Task: estimate the ML-r2SCAN+rVV10 result for K$_{2}$NaGaP$_{2}$ [C2/m, no. 12] (300 K).
Answer: frequency at which the normalised accumulated lattice thermal conductivity reaches 90% 141 1/cm

Task: estimate the ML-r2SCAN+rVV10 result for RbLiSn2Br6 [R3].
Answer: m$_{h}$* (ab plane) 0.67 m_0

Task: estimate the ML-r2SCAN+rVV10 result for tetragonal Sr6AuN [#97].
Answer: optical reflectivity R at 450 nm 36.4 %

Task: estimate the ML-DFT (r2SCAN) result for Sr8La4Co3Sb3 [C2/c].
Answer: transport spin polarization 10 %